This document contains no calculations or measurements, only machine-learned estimates of what each named method would give. Some random noise has been added.

For the neutral complex binding energy of H at an interstitial site and La on a host lattice site on neighbouring sites in Si (Fd-3m), estimated HSE06 yields about 2.31 eV.
The estimated r2SCAN+rVV10 result for the film-substrate work of separation (including relaxation, with the impurity remaining on the surface where it is more stable) of an interface holding Zr at a coverage of 0.14 ML between TiN(001) and Mo5Si3(101) (W5Si3 structure) (remark: this method has passed no lab check, and failed one on pairs that react) is 2.2 J/m2.
For the pair dissociation energy (energy needed to split the neutral pair into isolated neutral defects) for the nearest-neighbour configuration of Cl on the C sublattice and the F_i defect in 4H-SiC, the estimated HSE06 value is about 3.86 eV.
When the Cr(110)-on-TiN(110) (rock salt structure) interface carrying 0.17 ML of N (remark: not checked against measurements) is treated with estimated r2SCAN, the interfacial work of separation is 3.4 J/m².
When the CaSi/Ge(001) heterointerface hosting C occupying one Ge site (remark: an idealized interface) is treated with estimated r2SCAN, the segregation energy (energy change on moving the dopant from inside the semiconductor to its most stable interface site) is -0.6 eV.
For a system consisting of the Bi_Ge substitutional defect as a nearest neighbour of substitutional Nb in Ge (remark: all defects neutral), the estimated HSE06 binding energy is about 1.13 eV.
In the case of baddeleyite-type ZrO2(-111) covered first with 2.3 N atoms per square nanometre and then with Pb(111) (remark: this method failed a lab check: a work of adhesion's change between two substrates), the relaxed separation energy per unit area from estimated r2SCAN+rVV10 is 0.66 J/m².
Property: relaxed separation work; system: an interface holding a sheet density of 9.1e14 Cl atoms per cm² between Os(0001) and W-ended tungsten carbide-type WC(0001) (remark: this method has passed no lab check, and failed one on pairs that react); estimated r2SCAN+rVV10 value: 0.3 J/m².
Based on estimated r2SCAN, the interfacial segregation energy for the vanadium interstitial at the SiGe(001) face beneath a layer of amorphous Si0.6Ca0.4O1.16N0.29 (remark: an idealized interface; a learned potential made the glass) is estimated at -1.6 eV.
In estimated r2SCAN+rVV10, the relaxed interfacial work of separation associated with the W(110)/Ga2O3(100) (β-gallia structure) interface with F impurities at 1.3e15 cm⁻² (remark: this method failed a lab check: a work of adhesion's change between two substrates) is 0.4 J/m2.
The defect-defect binding energy obtained with estimated HSE06 for O occupying one Mo site next to Hf substituting for Te in monolayer MoTe2 (remark: all defects neutral) is about 2.9 eV.
For the complex formed when interstitial F joins a complex of one vacancy and one N on adjoining lattice sites in Si, the estimated HSE06 capture energy (drop in energy on adding one neutral interstitial to the neutral cluster) is about 2.7 eV.
The estimated HSE06 prediction for the incremental interstitial binding energy of an extra N atom between lattice sites attached to a vacancy with four Sn on neighbouring lattice sites in germanium (remark: all defects neutral) is 3.3 eV.
For a single Zn interstitial and Sb on the C sublattice on neighbouring sites in 4H-SiC (remark: all defects neutral), the estimated HSE06 pairwise binding energy is 0.4 eV.
Note that the estimated r2SCAN best-site segregation energy for In at a site normally held by Ge at the plane of contact between PtGe2 and Ge(111) (remark: an idealized interface) is -0.8 eV.
Going by estimated r2SCAN, the relaxed work of separation (impurity left on the energetically preferred surface) for Mo(110) in contact with Fe2P-type Pd2Si(10-11) across an interface containing F at a dose of 1.3e15 cm^-2 (remark: not checked against measurements) should be about 0.32 J/m2.
